Task: estimate the ML-r²SCAN+rVV10 result for 1L PdSe2 contacted by Y(0001).
Answer: unrelaxed work of separation 5.5 J/m²